Machine-learning estimates

[ML-r2SCAN] CsPuBrF4 (R-3): E(VB) − E(VB−1) in the spin channel of the valence-band maximum = 0.018 eV
[ML-r2SCAN] CuNaCl2F (I4/mcm): E(VB) − E(VB−1) in the spin channel of the valence-band maximum = 0.035 eV
[ML-r2SCAN+rVV10] CsUAs12RhS12 (P212121): E(VB) − E(VB−1) in the spin channel of the valence-band maximum = 0.012 eV
[ML-r2SCAN] Sr4Ca8Cr3MoO24 (P21/c): E(VB) − E(VB−1) in the spin channel of the valence-band maximum = 0.000 eV